| crystal | symmetry | system | theory | remark | result |
|---|---|---|---|---|---|
| Ag$_{2}$CsSe$_{3}$ | C2/m, No. 12 | - | ML-r2SCAN+rVV10 | - | formation energy -0.4 eV/atom |
| glassy Si-Ge-Mg-O (cation ratio Si:Ge:Mg = 76:16:8) | - | - | ML-r2SCAN+rVV10 | a learned potential made the glass | Young's modulus 65 GPa |
| Ga$_{2}$Ni | Fd$\bar{3}$m, No. 227 | (111) face | ML-r2SCAN meta-GGA | - | work function 4.4 eV |
| glassy aluminum tellurium barium oxide (Al$_{0.7}$Te$_{0.18}$Ba$_{0.12}$O$_{1.53}$) | - | - | an ML model of a learned potential | - | density 3.7 g/cm³ |
| K (110) on β-YF3-structured YF$_{3}$ (001) | - | - | ML-r2SCAN+rVV10 | this method failed a lab check | work of separation 0.5 J/m² |
| PbBi25MnThSe18S3 | P1 | (010) surface | ML-r2SCAN meta-GGA | - | adsorption energy of H by r2SCAN 0.5 eV |
| Sr2CuMoNO5 | P1 | - | ML-r2SCAN meta-GGA | without LO-TO splitting | highest zone-center phonon frequency 1093 cm-1 |
| MgAs$_{2}$S$_{4}$ | P$\bar{3}$m1, No. 164 | - | ML-r2SCAN+rVV10 and PBEsol+U | - | static dielectric constant 49 |
| VZr$_{6}$Ge$_{2}$ | P$\bar{6}$2m, No. 189 | - | ML-r2SCAN meta-GGA | - | estimated band gap 0.0 eV |
| Co$_{12}$Y$_{2}$Si$_{7}$ | P$\bar{6}$, No. 174 | - | ML-r2SCAN meta-GGA | - | shear modulus 96 GPa |
| RhHfSr | P4/nmm, No. 129 | - | ML-r2SCAN meta-GGA | - | shear modulus 14 GPa |
| La$_{2}$S$_{3}$ | Ia$\bar{3}$, No. 206 | $\mathrm{Mo_{La}}$, in the growth regime where the defect forms most readily | ML-r2SCAN with HSE06 band edges | further charges may be stable | formation energy with Fermi level in mid gap 1.8 eV |
| amorphous Y0.9Al0.1O1.5 on SiGe | - | - | ML-r2SCAN with hybrid band edges | a learned potential made the glass; this method failed a lab check | electron barrier 2.1 eV |
| Ra3PbO | Pm-3m | - | ML-PBEsol with spin–orbit coupling | - | phonon-limited resistivity at 300 K 69 μΩ cm |
| amorphous Si73Ru27 oxide | - | - | ML-r2SCAN with HSE06's shift | a learned potential made the glass; this method failed a lab check | estimated Tauc gap 4.1 eV |
| glassy titanium barium oxide (Ti$_{0.63}$Ba$_{0.37}$O$_{1.63}$) | - | - | ML-r2SCAN with HSE06's shift | a learned potential made the glass; this method failed a lab check | estimated Tauc gap 4.5 eV |
| AuCu$_{3}$ | Pm$\bar{3}$m, No. 221 | Au_Cu + Cu_Au antisite pair, charge: 0 | ML-r2SCAN meta-GGA | - | energy to exchange two nearby atoms 0.3 eV |
| glassy As-Te-Ge (37 at.% Te and 24 at.% Ge, balance As) | - | - | ML-r2SCAN+rVV10 | a learned potential made the glass | density 5.2 g/cm³ |
| crystalline NbRe on amorphous ZrO2 with 7 O/nm² between them | - | - | ML-r2SCAN meta-GGA | a learned potential made the glass | unrelaxed work of separation 3.2 J/m² |
| FrFe2Cl7 | C2/c | - | ML-r2SCAN+U+rVV10 | - | hole mass 9 m_e |
| Al$_{0.8125}$Ga$_{0.1875}$As$_{0.875}$Sb$_{0.125}$/ZnMgSe (Zn fraction 0.8125) heterojunction, coherently strained to (110)-oriented Ge | - | - | ML-HSE06 with spin–orbit coupling | this method failed a lab check | hole barrier from the first layer into the second 1.1 eV |
| BaLaCrO4 | I4mm | - | ML-HSE06 hybrid DFT | - | estimated band gap 3.6 eV |
| BaAu2GeS4 | Pban | - | ML-r2SCAN meta-GGA | - | formation energy -0.9 eV/atom |
| Fd-3m LaRh2(110) on Fm-3m Ar(111) | - | - | ML-r2SCAN+rVV10 with HSE06 band edges | this method failed a lab check | electron barrier 2.5 eV |